Pd4PtAu7 (Fm-3m); ML-r²SCAN; ΔHf -0.07 eV/atom